Calculated results with some random noise added

formula	space group	case	method	remark	result
MgO	Fm-3m	vacancy-assisted Cd on Mg sites (with V_Mg) carrying total charge -2, rock-salt	approximate r2SCAN	-	long-range migration barrier (in all three dimensions) 1.77 eV
Al2O3	C2/m	Au_int in charge state -1, θ-phase	approximate r2SCAN	In r2SCAN a form with the displaced host atom further from the guest, or the host further rearranged, lies up to 0.5 eV below the lowest compact form	energy barrier for diffusion (excluding formation) (along [0 1 0]) 1.1 eV